Estimated by a model fitted to DFT

Q: What does ML-estimated r2SCAN+rVV10 give for monoclinic Ni3Sn4(20-1)/TaN(10-11) [P-6m2]?
A: The interfacial work of separation is 3.5 J/m2.

Task: estimate the ML-estimated r2SCAN+rVV10 result for F-43m BAs(111)A on Pbam Pb3O4(110).
Answer: interfacial work of separation 1.69 J/m2

Q: What does ML-estimated r2SCAN+rVV10 give for CsCl-type NdHg(111)/tetragonal CrO2(110)?
A: The interfacial work of separation is 3.25 J/m2.

Q: What does ML-estimated r2SCAN+rVV10 give for Cr(110) on TaSi2(0001) (C40 structure) (remark: this method has passed no lab check, and failed one on pairs that react)?
A: The interfacial work of separation is 4.59 J/m2.

Q: What does ML-estimated r2SCAN+rVV10 give for cubic ScSb(100)/monoclinic NdSe2(100) (remark: this method failed a lab check: work of separation)?
A: The interfacial work of separation is 1.18 J/m2.

Q: What does ML-estimated r2SCAN+rVV10 give for Fd-3m LuRh2(111) on Fm-3m Au(100)?
A: The interfacial work of separation is 3.47 J/m2.

Q: What does ML-estimated r2SCAN+rVV10 give for rhombohedral Ti2O3(0001)/cubic CeO2(111) (remark: this method failed a lab check: work of separation)?
A: The interfacial work of separation is 2.46 J/m2.

Task: estimate the ML-estimated r2SCAN+rVV10 result for the B-terminated W2B(001)/RuAl(110) interface (remark: this method has passed no lab check, and failed one on pairs that react).
Answer: interfacial work of separation 4.36 J/m2

Task: estimate the ML-estimated r2SCAN+rVV10 result for hexagonal LaZn5(10-10)/zircon-type TaBO4(110) (remark: this method failed a lab check: work of separation).
Answer: interfacial work of separation 1.67 J/m2

Q: What does ML-estimated r2SCAN+rVV10 give for P-4m2 CdZnTe2(100) [zincblende (110)] on I41/amd ScVO4(100)?
A: The interfacial work of separation is 0.5 J/m2.

Task: estimate the ML-estimated r2SCAN+rVV10 result for orthorhombic SrSn(010)/D8m V5Si3(101).
Answer: interfacial work of separation 1.94 J/m2

Q: What does ML-estimated r2SCAN+rVV10 give for cubic Yb(111)/WC-type MoP(0001)?
A: The interfacial work of separation is 3.01 J/m2.

Task: estimate the ML-estimated r2SCAN+rVV10 result for TiSi2(010) [Fddd]/cubic BeS(110) (remark: this method failed a lab check: work of separation).
Answer: interfacial work of separation 0.76 J/m2

Q: What does ML-estimated r2SCAN+rVV10 give for P63/mmc Sm(0001) on P-3m1 Ba5Ta4O15(0001) (remark: this method failed a lab check: work of separation)?
A: The interfacial work of separation is 1.55 J/m2.

Q: What does ML-estimated r2SCAN+rVV10 give for hexagonal Zr5Al3C(10-10)/tetragonal MnF2(100) (remark: this method failed a lab check: work of separation)?
A: The interfacial work of separation is 2.15 J/m2.

Q: What does ML-estimated r2SCAN+rVV10 give for tetragonal Fe2B(211)/cubic ErAuSn(110) (remark: this method failed a lab check: work of separation)?
A: The interfacial work of separation is 2.74 J/m2.

Task: estimate the ML-estimated r2SCAN+rVV10 result for orthorhombic Zr3AlN(001)/orthorhombic FeAl3Si2(100).
Answer: interfacial work of separation 2.77 J/m2

Q: What does ML-estimated r2SCAN+rVV10 give for P63/mmc Re(0001) on Fm-3m Al(100)?
A: The interfacial work of separation is 4.29 J/m2.

Q: What does ML-estimated r2SCAN+rVV10 give for Fd-3m MgCu2(111) on P-3m1 TiTe2(0001)?
A: The interfacial work of separation is 1.19 J/m2.

Task: estimate the ML-estimated r2SCAN+rVV10 result for cubic TiN(100)/tetragonal LaCuOSe(100) (remark: this method failed a lab check: work of separation).
Answer: interfacial work of separation 1.07 J/m2

Q: What does ML-estimated r2SCAN+rVV10 give for Fm-3m Au(100) on I4/mcm BaTe2(100) (remark: this method failed a lab check: work of separation)?
A: The interfacial work of separation is 1.24 J/m2.

Task: estimate the ML-estimated r2SCAN+rVV10 result for Pnma NiSi(001) on P6/mmm YCu5(10-10).
Answer: interfacial work of separation 3.47 J/m2

Task: estimate the ML-estimated r2SCAN+rVV10 result for Fm-3m Ni(100) on Fd-3m YRh2(100).
Answer: interfacial work of separation 3.46 J/m2

Q: What does ML-estimated r2SCAN+rVV10 give for hexagonal Hf2S(10-10)/cubic FeCo(110)?
A: The interfacial work of separation is 3.24 J/m2.